Learned estimates of DFT results for materials that may not exist.

Crystal & Space group & System & Method & Remark & Result \\
\hline
Mg$_{2}$AlCd$_{4}$CuHg$_{4}$Se$_{12}$ & P-1 & calcium incorporated on the aluminum sublattice, at the allowed chemical potentials that minimize its formation energy & ML-r²SCAN+rVV10 with HSE06 band edges & further charges may be stable & defect formation energy E^f for a mid-gap Fermi level 1.30 eV \\
a-Si–W–Zr–O–N (18.4 at.% Si, 14 at.% W, 1.7 at.% Zr, 32.9 at.% O and 32.9 at.% N) & - & - & ML-r²SCAN+rVV10 & a learned potential made the glass & density 5.53 g/cm³ \\
TaNb$_{2}$Ga & P4$_{2}$/mmc & (112) surface plane & ML-RPBE & - & ΔE$_{ads}$(CO) at the RPBE level -2.42 eV \\
IrSn on Ge(111) & - & - & ML-DFT-r2SCAN & - & interface energy 0.42 J/m2 \\
Ru with Zr in solid solution (850 K) & - & - & ML-DFT-r2SCAN & - & Gibbs free energy of grain boundary segregation -0.61 eV \\
orthorhombic MgSiN$_{2}$(010) with a tetragonal BiOBr(001) overlayer & - & - & ML-r²SCAN+rVV10 & this method failed a lab check & interface separation energy 0.35 J/m2 \\
Rb2TlTe6Br7 & Pmm2 & - & ML-r²SCAN+rVV10 & - & predicted bandgap energy 1.03 eV \\
a-Y–Si–Al–O (18.2 at.% Y, 14.1 at.% Si, 4.8 at.% Al and 62.8 at.% O) & - & - & ML-DFT-r2SCAN & a learned potential made the glass & static relative permittivity ε$_{r}$ 11.3 \\
amorphous As42Ga5Si13Te40 & - & - & ML-DFT-HSE06 & a learned potential made the glass & predicted E$_{g}$ excluding tail states 1.55 eV \\
EuPd3O6 & Cc & - & ML-DFT-HSE06 & - & predicted bandgap energy 0.48 eV \\
CdSiAsP & Cc & hydrogen interstitial, at the allowed chemical potentials that minimize its formation energy & ML-r²SCAN with HSE06 band edges & further charges may be stable & defect formation energy E^f for a mid-gap Fermi level 1.62 eV \\
W with Bi in solid solution (550 K) & - & - & ML-DFT-r2SCAN & - & Gibbs free energy of grain boundary segregation -2.33 eV \\
a-WSe (atomic ratio W:Se = 17:83) & - & - & ML-r²SCAN+rVV10 & a learned potential made the glass & formation energy per atom -0.24 eV/atom \\
La0.5Bi0.5InO3/SrZrO3 on Ba0.5Sr0.5Sn0.25Ti0.75O3(001) & - & - & an ML model of a dielectric-dependent hybrid+SOC & this method failed a lab check & conduction band offset (SrZrO$_{3}$ relative to La$_{0.5}$Bi$_{0.5}$InO$_{3}$) 0.69 eV \\
Y$_{4}$BiS$_{2}$ & Cmcm & (010) surface plane & ML-r²SCAN+rVV10 & - & work function 3.44 eV \\
Ir$_{3}$Mg on HfO$_{2}$ & - & - & ML-DFT-r2SCAN & a learned potential made the glass & rigid work of separation 2.85 J/m2 \\